Properties predicted by machine learning for possibly hypothetical materials (not simulated directly).

Vac(V)⁰ in VAsIn (C2/c) (V-rich growth conditions) was studied in ML-r2SCAN, where its formation energy equals 1.76 eV. Within ML-r2SCAN, V(Ti)⁰ in Hf2TiSiO8 (I-4) (Ti-rich growth conditions) is found to have a formation energy of 14.91 eV. V(Se)⁰ in Ca2Sr2As2Se (Pmn21) (Se-rich growth conditions) was studied in ML-r2SCAN, where its formation energy equals 5.15 eV. V(Se)⁰ in CuPdIrSe2 (Cmc21) (Se-rich growth conditions) was studied in ML-r2SCAN, where its formation energy equals 2.60 eV. V(S)⁰ in MgZn26S27 (F-43m) (S-rich growth conditions) was studied in ML-r2SCAN, where its formation energy equals 3.96 eV. Within ML-r2SCAN, V(Hf)⁰ in Hf5MnSb2 (I4/mcm) (Hf-rich growth conditions) is found to have a formation energy of 1.58 eV. Within ML-r2SCAN, V(Cu)⁰ in ScCoCu3Ag (F-43m) (Cu-rich growth conditions) is found to have a formation energy of 0.98 eV. A neutral Al vacancy in YMn3Al4O12 (Im-3) (Al-rich) was studied in ML-r2SCAN+U, where its formation energy equals 12.81 eV. Within ML-HSE06, V(O)⁰ in CsSbTeO6 (P312) (O-rich growth conditions) is found to have a formation energy of 2.55 eV. Within ML-r2SCAN, a neutral O vacancy in BaZnAs2O7 (P-1) (O-rich) is found to have a formation energy of 2.07 eV. V(N)⁰ in KHf2N3 (Cmcm) (N-rich growth conditions) was studied in ML-r2SCAN, where its formation energy equals 3.50 eV. V(Sc)⁰ in LaScCd (P4/nmm) (Sc-rich growth conditions) was studied in ML-r2SCAN, where its formation energy equals 1.60 eV. Within ML-r2SCAN+rVV10, V(Ba)⁰ in Ba2Sr4Sb3F2 (I4/mmm) (Ba-rich growth conditions) is found to have a formation energy of 1.50 eV. V(Hg)⁰ in BaHg3ZnTe5 (C2/m) (Hg-rich growth conditions) was studied in ML-r2SCAN, where its formation energy equals 1.08 eV. Within ML-r2SCAN, V(In)⁰ in InAl2Sb3 (Cmc21) (In-rich growth conditions) is found to have a formation energy of 2.82 eV. Within ML-r2SCAN, Vac(V)⁰ in bcc V (V-rich growth conditions) is found to have a formation energy of 2.66 eV. A neutral Ir vacancy in Zr3Mn3Co5Ni8Ir13 (P4/mmm) (Ir-rich) was studied in ML-r2SCAN, where its formation energy equals 1.29 eV. Within ML-r2SCAN, V(O)⁰ in NaSnSbO3 (P3m1) (O-rich growth conditions) is found to have a formation energy of 3.58 eV. A neutral Al vacancy in Mg3Mo2Al18 (Fd-3m) (Al-rich) was studied in ML-r2SCAN, where its formation energy equals 0.88 eV. Within ML-r2SCAN, V(Sr)⁰ in SrMn4In2Ge6As8 (C2/c) (Sr-rich growth conditions) is found to have a formation energy of 4.08 eV. V(Be)⁰ in BeCoTeO6 (C2/c) (Be-rich growth conditions) was studied in ML-r2SCAN, where its formation energy equals 8.10 eV. V(La)⁰ in Ba2La2Sn5Pd6 (C2/c) (La-rich growth conditions) was studied in ML-r2SCAN, where its formation energy equals 3.80 eV. V(O)⁰ in Cu5Co2O6 (P-31m) (O-rich growth conditions) was studied in ML-r2SCAN, where its formation energy equals 2.96 eV. V(Ge)⁰ in GeO (P42/mmc) (Ge-rich growth conditions) was studied in ML-r2SCAN, where its formation energy equals 0.41 eV. V(O)⁰ in Ba3CaZr4O12 (I4mm) (O-rich growth conditions) was studied in ML-r2SCAN, where its formation energy equals 6.69 eV. V(Mn)⁰ in YMn6Zn6 (P6/mmm) (Mn-rich growth conditions) was studied in ML-r2SCAN, where its formation energy equals 0.98 eV. Within ML-r2SCAN, V(Ba)⁰ in BaMgOS (Cmcm) (Ba-rich growth conditions) is found to have a formation energy of 7.54 eV. V(S)⁰ in MgNiP2S6 (P21) (S-rich growth conditions) was studied in ML-r2SCAN+rVV10, where its formation energy equals 1.35 eV. V(S)⁰ in Ba3Te2S (Immm) (S-rich growth conditions) was studied in ML-r2SCAN, where its formation energy equals 4.99 eV. A neutral Co vacancy in Co5Al4Si2 (P-3m1) (Co-rich) was studied in ML-r2SCAN+rVV10, where its formation energy equals 0.84 eV. V(Co)⁰ in CoPd (P3m1) (Co-rich growth conditions) was studied in ML-r2SCAN, where its formation energy equals 1.22 eV. V(O)⁰ in Mg7Zn3O10 (Pmmm) (O-rich growth conditions) was studied in ML-r2SCAN, where its formation energy equals 5.31 eV.